Estimated by a model fitted to DFT

compound	case	method	pair binding energy for Fermi level at the host's own trapped hole's level (energy cost of separating the pair) [eV]
m-hafnia	Hf-site Sc paired with Hf-site As	ML-estimated HSE06	0.15